- Cr3Ge deposited on H-terminated diamond(111): ML-r2SCAN with HSE06 band edges (remark: this method failed a lab check) n-SBH 4.81 eV
- Pnnm RuAs2(001) on C2/m In2Ge2O7(010): ML-r2SCAN+rVV10 (remark: this method failed a lab check) ideal work of separation (W_sep) 1.62 J/m2
- Tl2PdF8 (Pnma): ML-PBEsol+U total (electronic + ionic) dielectric constant 9.0
- Pt7Cu deposited on AlN(0001): ML-DFT (r2SCAN) interfacial energy per unit area (γ_int) 1.49 J/m2
- Ca2ThSi8O20 (I422), Y on Ca's site, in the growth that favours it most: ML-r2SCAN with HSE06 band edges (remark: further charges may be stable) formation energy with the Fermi level at midgap -0.54 eV
- CuSc2InS4 (R3m): ML-DFT (r2SCAN) electron effective mass 0.85 m_0
- (10-11) PaTiI6 surface (P-31m), from the bulk band edges: ML-r2SCAN+U IP 5.40 eV
- amorphous Sb17Ga6S77: an ML model of a learned potential mass per unit volume 3.11 g/cm3